Estimates from a network trained on simulations for real and hypothetical materials (not calculations)

K<sub>2</sub>(OH)Br (space group P2<sub>1</sub>/m), (10-2) facet by an ML model of the study of adsorption in HSE06 (starting from r2SCAN's structures) => HSE06 adsorption energy of H<sub>2</sub>O -0.6 eV
amorphous Ga55Zn23Nb22 oxide by ML-r2SCAN+rVV10 (remark: a learned potential made the glass) => mass per unit volume 5.1 g/cm³
AgCu<sub>3</sub>O<sub>4</sub> (space group P4<sub>2</sub>/m), point defect Li<sub>Ag</sub> by ML-r2SCAN with HSE06 band edges (remark: further charges may be stable) => acceptor ionization energy (0/-) 1.0 eV
gallium-barium-selenium glass (42 at.% Ga, 25 at.% Ba and 33 at.% Se) by ML-r2SCAN+rVV10 (remark: a learned potential made the glass) => elastic modulus 40 GPa
Mo3Te2Se4 (space group P-6m2), Mo vacancy by ML-r2SCAN+rVV10 with HSE06 band edges (remark: further charges may be stable) => acceptor ionization energy (0/-) 0.7 eV
ordered NaSi<sub>0.8</sub>Ge<sub>1.2</sub>N<sub>3</sub> (space group Cmcm), 300 K by ML-r2SCAN => isotopically pure lattice thermal conductivity 7 W/m-K
LuMgGaS<sub>4</sub> (space group Imma) by ML-HSE06 => high-frequency dielectric constant ε<sub>∞</sub> 5.5
Ta2Ni3Ru3 (space group Pmmm) by ML-r2SCAN => predicted band gap E<sub>g</sub> 0.0 eV